Estimates for ideal, clean interfaces

ML-r2SCAN+rVV10 run on trigonal Ni2In3 (10-10) with a cubic FeCo (110) overlayer finished: ideal work of separation = 2.9 J/m^2
ML-r2SCAN+rVV10 run on cubic KZnF3 (100) with a tetragonal PaAs2 (001) overlayer (remark: this method failed a lab check: work of separation) finished: ideal work of separation = 1.2 J/m^2